{"compound": "Si4Ge4Te3Se9", "space_group": "#4", "method": "ML-r2SCAN, quasi-harmonic to first order", "mean linear thermal expansion at 300 K by r2SCAN [10⁻⁶/K]": 14.2}
{"compound": "ZnIr2Fe", "space_group": "#189", "method": "ML-DFT-r2SCAN", "mean linear thermal expansion at 300 K [ppm/K]": 9.1}
{"compound": "Sn2MgCuCo2Ta2Hf", "space_group": "#156", "method": "ML-r2SCAN, quasi-harmonic to first order", "mean linear thermal expansion at 300 K by r2SCAN [10⁻⁶/K]": 8.7}
{"compound": "Ag2CdZr5", "space_group": "#140", "method": "ML-r2SCAN, quasi-harmonic to first order", "mean linear thermal expansion at 300 K by r2SCAN [10⁻⁶/K]": 9.7}
{"compound": "Ni2La7S2", "space_group": "#44", "method": "ML-DFT-r2SCAN", "mean linear thermal expansion at 300 K [ppm/K]": 11.8}
{"compound": "IrTi3", "space_group": "#223", "method": "ML-r2SCAN, quasi-harmonic to first order", "mean linear thermal expansion at 300 K by r2SCAN [10⁻⁶/K]": 7.3}
{"compound": "Sc3HoY2CaBa2Te12", "space_group": "#10", "method": "ML-r2SCAN, quasi-harmonic to first order", "mean linear thermal expansion at 300 K by r2SCAN [10⁻⁶/K]": 12.4}
{"compound": "Li2BiS3", "space_group": "Immm", "method": "ML-r2SCAN, quasi-harmonic to first order", "mean linear thermal expansion at 300 K by r2SCAN [10⁻⁶/K]": 26.8}
{"compound": "Li2HgPb5", "space_group": "Cmcm", "method": "ML-r2SCAN, quasi-harmonic to first order", "mean linear thermal expansion at 300 K by r2SCAN [10⁻⁶/K]": 27.2}
{"compound": "Rb24H3Br13F14", "space_group": "#164", "method": "ML-r2SCAN, quasi-harmonic to first order", "mean linear thermal expansion at 300 K by r2SCAN [10⁻⁶/K]": 30.9}
{"compound": "Al4TiHfC5", "space_group": "#82", "method": "ML-DFT-r2SCAN", "mean linear thermal expansion at 300 K [ppm/K]": 5.0}
{"compound": "Sr2C13O2", "space_group": "Pmmm", "method": "ML-r2SCAN, quasi-harmonic to first order", "mean linear thermal expansion at 300 K by r2SCAN [10⁻⁶/K]": 9.1}
{"compound": "Ti3SrSb4", "space_group": "#162", "method": "ML-r2SCAN, quasi-harmonic to first order", "mean linear thermal expansion at 300 K by r2SCAN [10⁻⁶/K]": 12.0}
{"compound": "Hf4Ga2O11", "space_group": "#2", "method": "ML-r2SCAN+rVV10, quasi-harmonic to first order", "mean linear thermal expansion at 300 K by r2SCAN [10⁻⁶/K]": 5.3}
{"compound": "Bi8Ho13Na19O40", "space_group": "#1", "method": "ML-r2SCAN+rVV10, quasi-harmonic to first order", "mean linear thermal expansion at 300 K by r2SCAN [10⁻⁶/K]": 5.9}
{"compound": "Zn6TiLi2", "space_group": "#191", "method": "ML-r2SCAN, quasi-harmonic to first order", "mean linear thermal expansion at 300 K by r2SCAN [10⁻⁶/K]": 21.0}
{"compound": "In2PdIr", "space_group": "#123", "method": "ML-DFT-r2SCAN", "mean linear thermal expansion at 300 K [ppm/K]": 13.9}
{"compound": "V6Sr4O19", "space_group": "#197", "method": "ML-r2SCAN, quasi-harmonic to first order", "mean linear thermal expansion at 300 K by r2SCAN [10⁻⁶/K]": 10.2}
{"compound": "Bi2AlRb3", "space_group": "#72", "method": "ML-r2SCAN, quasi-harmonic to first order", "mean linear thermal expansion at 300 K by r2SCAN [10⁻⁶/K]": 27.3}
{"compound": "KAl3", "space_group": "I4/mcm", "method": "ML-r2SCAN, quasi-harmonic to first order", "mean linear thermal expansion at 300 K by r2SCAN [10⁻⁶/K]": 21.5}
{"compound": "W2Ra3O9", "space_group": "#2", "method": "ML-DFT-r2SCAN", "mean linear thermal expansion at 300 K [ppm/K]": 15.4}
{"compound": "chalcopyrite SnBeP2", "method": "ML-DFT-r2SCAN", "mean linear thermal expansion at 300 K [ppm/K]": 5.5}
{"compound": "Rh3C7", "space_group": "#229", "method": "ML-DFT-r2SCAN", "mean linear thermal expansion at 300 K [ppm/K]": 6.6}
{"compound": "Sc6Co16Al7Si", "space_group": "Fm-3m", "method": "ML-r2SCAN, quasi-harmonic to first order", "mean linear thermal expansion at 300 K by r2SCAN [10⁻⁶/K]": 10.2}
{"compound": "Gd4PbSe3", "space_group": "#139", "method": "ML-r2SCAN+rVV10, quasi-harmonic to first order", "mean linear thermal expansion at 300 K by r2SCAN [10⁻⁶/K]": 11.6}
{"compound": "ZnRh2Zr3", "space_group": "#123", "method": "ML-r2SCAN, quasi-harmonic to first order", "mean linear thermal expansion at 300 K by r2SCAN [10⁻⁶/K]": 9.8}
{"compound": "ScTaC2", "space_group": "I41/amd", "method": "ML-r2SCAN, quasi-harmonic to first order", "mean linear thermal expansion at 300 K by r2SCAN [10⁻⁶/K]": 6.1}
{"compound": "PtLuSbO6", "space_group": "#149", "method": "ML-r2SCAN, quasi-harmonic to first order", "mean linear thermal expansion at 300 K by r2SCAN [10⁻⁶/K]": 4.1}
{"compound": "InScBi2O6", "space_group": "#146", "method": "ML-DFT-r2SCAN", "mean linear thermal expansion at 300 K [ppm/K]": 7.6}
{"compound": "copper niobate", "space_group": "#14", "method": "ML-r2SCAN, quasi-harmonic to first order", "mean linear thermal expansion at 300 K by r2SCAN [10⁻⁶/K]": 7.0}
{"compound": "Ta2GaC", "space_group": "P63/mmc", "method": "ML-DFT-r2SCAN", "mean linear thermal expansion at 300 K [ppm/K]": 6.6}
{"compound": "KLuZnS3", "space_group": "Cmcm", "method": "ML-r2SCAN+rVV10", "mean linear thermal expansion at 300 K [ppm/K]": 18.3}